Compound	Symmetry	Case	Theory	Result
ordered Rb₀.₅Li₀.₅Br	P4/nmm	Li-site vacancy (V_Li)	ML-r2SCAN, against HSE06's band edges	trap depth of the deepest defect level, relative to the nearest band edge 1.5 eV
NaAlO₂ (sodium aluminum oxide)	P6₃/mmc	at T = 300 K	ML-r2SCAN meta-GGA	κL at 100 nm grain size 17 W/m·K
Li₂PbSiO₄	I-42m	-	ML-r2SCAN meta-GGA	maximum piezoelectric energy-harvesting figure of merit (FOM) 16.3 GPa
Sc₃Pt₄Si₄ (scandium platinum silicide)	P2/m	-	ML-r2SCAN meta-GGA	Im ε_inter at ħω = 3 eV 15
Ho₂BaGe₄O₁₂	P2₁	-	ML-r2SCAN and HSE06	maximum IR mode intensity 1447 km/mol
TaVGe₄Ir₄N₂	I4/mmm	-	ML-r2SCAN meta-GGA	volumetric mass density 13 g/cm³
LaRe₂Si₂ (lanthanum rhenium silicide)	I4/mmm	-	ML-r2SCAN meta-GGA	bulk modulus of elasticity 144 GPa
Nd₃Th₃Al₂Co₆Ni₁₂	I-4m2	-	ML-r2SCAN meta-GGA	Im ε_inter at ħω = 3 eV 14
BaHgGeS₄	Ama2	-	ML-HSE06 hybrid DFT	estimated smallest direct gap including spin–orbit coupling (SOC) 3.0 eV
Zr₅Rh₄Al intermetallic	P4/mmm	-	ML-r2SCAN meta-GGA	position of the reflectivity dip 435 nm
CaIr4In2	P42/mnm	-	ML-r2SCAN meta-GGA	Im ε_inter at ħω = 5 eV 6.5
BaPt₂Ga₄ intermetallic	Immm	-	ML-r2SCAN meta-GGA	Im ε_inter at ħω = 3 eV 9